Machine-learning estimates, not calculations

Bi at a site normally held by Si as a nearest neighbour of N at an interstitial site in 4H-SiC was studied in ML-predicted HSE06 (remark: shallow levels aren't counted), where its position of the 0/-2 level above the VBM equals 2.86 eV.

Within surrogate HSE06, the Se_N-Ni_i pair in wurtzite AlN is found to have a binding energy of the +1 complex of 0.27 eV.

C on the Hf site paired with a Nb_Hf substitution in baddeleyite-type HfO2 was studied in surrogate HSE06, where its binding energy (positive if they attract) (C_Hf(-2) + Nb_Hf(-1) → C_Hf–Nb_Hf(-3)) equals 0.38 eV.

Within surrogate r2SCAN, substitutional Pt on the C sublattice diffusing with a C vacancy in the -2 charge state in C (diamond-cubic) is found to have a diffusion barrier of 8.34 eV.